| Formula | Space group | Method | Predicted VBM–CBM gap [eV] |
|---|---|---|---|
| cubic cesium astatide | Fm-3m | ML-HSE06 | 4.1 |
| rhombohedral CsAl2Ti2F15 | R-3c | an ML model of an optimally tuned hybrid with spin-orbit coupling | 10.1 |
| triclinic PaSb2AsO8 | P1 | an ML model of an optimally tuned hybrid with spin-orbit coupling | 4.5 |
| tetragonal Sr2Mn3CdSn3O12 | P4_122 | ML-HSE06 | 1.9 |
| Ta16BTe24C3S8 | Imm2 | ML-HSE06 | 0.0 |
| rhombohedral Ba4Be4Si19 | R3c | ML-HSE06 | 0.7 |
| tetragonal RaMgPo2 | P4_2/m | ML-HSE06 | 2.0 |
| Mg3BiSb | P21/m | ML-HSE06 | 0.8 |
| triclinic Zr3Nb3Ni4Sn6Ru2 | P1 | ML-DD-RSH-CAM with spin-orbit coupling | 0.4 |
| Rh2BP | I-42d | ML-HSE06 | 0.0 |
| orthorhombic Mg2Pd8Ti | Immm | ML-HSE06 | 0.0 |
| monoclinic BaSr(SiN2)Cl2 | Cm | ML-HSE06 | 4.3 |